All values below are estimates from a machine-learned model of what the named method would give, not calculations or measurements. Some random noise has been added.

We consider the Pt-Si pair (Pt_i–Si_Ge) in diamond-cubic germanium, for which the ML-HSE E_bind (> 0 is attractive) for neutral pair from neutral constituents is 0.3 eV.
The ML-r²SCAN+rVV10 result for the interfacial work of separation of an interface holding 3/4 ML of oxygen between Mg (0001) and TiB (210) (remark: this method has passed no lab check, and failed one on pairs that react) is 1.21 J/m².
Property: binding energy (positive if they attract) (between neutral defects); system: the (Pt$_{Si}$–Sb$_{Ge}$) defect complex in zinc-blende GeSi (alloy with ordered site occupancy); ML-HSE value: about 1.16 eV.
ML-r²SCAN | the interface between Li (110) and Nb-terminated NbB$_2$ (0001) containing carbon at 1.20 monolayer coverage (remark: not checked against measurements) | relaxed work of adhesion | 3.1 J/m²
In ML-HSE, the Eb (energy released on pairing) for neutral pair from neutral constituents associated with the hydrogen–zinc complex (H_Si–Zn_i) in Si (silicon) is 4.22 eV.
Estimated binding energy Eb (> 0 is attractive) for neutral pair from neutral constituents for an In–Hf defect pair (In_Ge–Hf_Ge) in zinc-blende GeSi (ordered alloy phase) (ML-HSE): 0.52 eV.
With the ML-r²SCAN functional, the relaxed film-substrate work of separation for the interface between Ag (111) and Ca-terminated CaSnO$_3$ (010) containing 11.8 silicon atoms per square nanometre (remark: not checked against measurements) works out to 1.48 J/m².
In the ML-r²SCAN description of a film of W (110) on CaZrO$_3$ (001) with 7.6 sulfur atoms per square nanometre at the interface (remark: not checked against measurements), the film-substrate work of separation (including relaxation, with the impurity remaining on the surface where it is more stable) is 0.2 J/m².
The table lists the ML-r²SCAN work of separation for Hf-terminated HfB$_2$ (0001) covered first with nitrogen at 13.7 atoms per nm² and then with Sb (0001) (remark: not checked against measurements) as 0.1 J/m².
The ML-HSE value of the complex binding energy (positive = bound) for neutral defects for the As_Si–H_Si pair in zincblende GeSi (F-43m, atomically ordered alloy) is 1.5 eV.
With ML-r²SCAN, the best-site segregation energy (interface minus semiconductor interior) for one magnesium atom in place of a host Si atom at an interface site in the Sc$_{0.6}$La$_{0.4}$O$_{1.5}$/Si (100) stack (remark: an idealized interface; a learned potential made the glass) is about -1.5 eV.
According to ML-HSE, the pairing energy (neutral pair from neutral constituents, positive = bound) for an Al–Al defect pair (Al(Ge)–Al(Ge)) in zinc-blende Si0.5Ge0.5 (F-43m, no. 216, long-range-ordered alloy) equals 0.4 eV.
